Estimates, from a fitted model

Columns: ML-estimated band gap energy [electronvolts]; ML-estimated static dielectric constant; ML-estimated hardness [GPa]; ML-estimated room-temperature thermal conductivity [W/m·K]
CuSbPbS0.66Se2.34 | 0.93 44.4 1.1 0.51
thallium gallium copper selenide (Tl2Ga3CuSe6) | 1.63 15.1 1.8 0.62
potassium gallium tin selenide (KGaSnSe4) | 2.13 9.1 1.5 0.97
BiTeCl0.2Br0.8 | 0.60 33.5 0.8 0.61
Pnma Ge0.18Sn0.82Se | 0.92 30.9 0.79 0.88
Pt0.388Ge0.582S2 | 1.64 12.4 2.7 13.2
COPO4 | 8.11 4.42 4.0 6.3
lutetium thulium vanadium oxide (Lu0.37Tm0.63VO4) | 3.63 11.0 7.1 6.3
Cs5Si2B6AsO18 | 5.53 6.2 5.4 1.67
Cr3Sb2C6S8O7 | 2.21 9.2 2.9 2.38
P2Se3O8 | 3.61 6.9 4.0 3.41
Ga3Ba2SbO9 | 4.19 11.5 6.7 2.24
thallium thulium sulfide (TlTmS2) | 1.99 23.5 1.8 1.33
Cd0.9Zn0.1Cl2 | 5.65 7.7 0.53 1.34
CaS0.6Te0.4 | 3.80 10.5 2.4 4.96
InRbGeSe4 | 2.30 9.1 1.7 0.81
HgCl0.96Br0.04 | 3.37 14.1 0.27 0.497
LaP0.95Si0.05 | 0.42 36.3 4.8 2.88
terbium cerium nitride (Tb0.3Ce0.7N) | 0.94 37.9 15 5.8
Ge0.82Sn0.18Sb2Te4 | 0.39 330 0.72 0.68
In8S1.1Te13.9 | 0.97 24.5 1.3 0.57
KBa2Sb5Te3Se8 | 1.07 41.6 0.9 0.465
InAs0.74P0.26 | 0.59 14.5 4.1 12.7
Cmc21 Zr2HN3 | 2.54 28.8 12 6.5